Wherever a method is named below, the value is a machine-learned estimate of what it would give, not a calculation or measurement. Some random noise has been added.

With the ML-estimated r²SCAN functional, the interface segregation energy for the Zr_i defect at the junction of Gd3Si5 and Ge(111) (remark: an idealized interface) works out to about -2.6 eV.
For an interface between Ni3Si (Cu3Au type) and Ge(001) containing an extra silver atom between lattice sites (remark: an idealized interface), the interface segregation energy (referenced to the dopant inside the semiconductor, negative if the best interface site attracts it) expected from ML-estimated r²SCAN is -2.2 eV.
The ML-estimated r²SCAN data give the dopant segregation energy (best interface site relative to the semiconductor interior, negative if the interface is preferred) for an interface between Bi (arsenic type) and Si(001) containing the Zr_i defect (remark: an idealized interface) as -1.0 eV.
Property: interface segregation energy (lowest-energy interface site minus semiconductor bulk site); system: substitutional magnesium sitting between the Ca film and the Si(001) surface (remark: an idealized interface); ML-estimated r²SCAN value: -2.7 eV.
The predicted solute segregation energy (energy with the dopant at its preferred interface site less that with it in the semiconductor) for an interface between Ti3Pt5 and Si(110) containing the zirconium interstitial (remark: an idealized interface), using ML-estimated r²SCAN, is -2.87 eV.
The solute segregation energy (energy with the dopant at its preferred interface site less that with it in the semiconductor) that ML-estimated r²SCAN assigns to an extra fluorine atom between lattice sites at the interface between Y0.6B0.4O1.5 and Si(001) (remark: an idealized interface; a learned potential made the glass) is about -2.50 eV.
If you need the interface segregation energy for an interface between Ti3Cu4 (relaxed from COD 1525233) and Si(110) containing substitutional boron on the Si site (remark: an idealized interface), ML-estimated r²SCAN gives -1.7 eV.
At the ML-estimated r²SCAN level, the dopant segregation energy (positive if the dopant prefers the semiconductor interior to every interface site) for nitrogen at a site normally held by Si at the interface that Si(110) forms with Ta (remark: an idealized interface) is -3.9 eV.
For a system consisting of nitrogen substituting for Ge at the W (bcc)/Ge(001) interface (remark: an idealized interface), the ML-estimated r²SCAN dopant segregation energy is about -2.9 eV.
The ML-estimated r²SCAN data give the best-site segregation energy (interface minus semiconductor interior) for one sodium atom in an interstitial position at the plane of contact between Nb3Ir and Si(111) (remark: an idealized interface) as -1.93 eV.
Q: What is the ML-estimated r²SCAN interfacial segregation energy for a single aluminum interstitial placed at the LaGe-on-Si(111) interface (remark: an idealized interface)? A: -2.7 eV.
The ML-estimated r²SCAN prediction for the solute segregation energy (energy with the dopant at its preferred interface site less that with it in the semiconductor) of an extra niobium atom between lattice sites sitting between the Ni3Ge film and the SiGe(001) surface (remark: an idealized interface) is -2.4 eV.
Modelling interstitial scandium at the interface of SiGe(001) with an overlayer of YSi (remark: an idealized interface) with ML-estimated r²SCAN, one finds that the dopant segregation energy (best interface site relative to the semiconductor interior, negative if the interface is preferred) is -1.9 eV.
In ML-estimated r²SCAN, the interfacial dopant segregation energy associated with an interface between CuAl2 (relaxed from COD 9012196) and Si(001) containing a single ruthenium interstitial (remark: an idealized interface) is -2.60 eV.
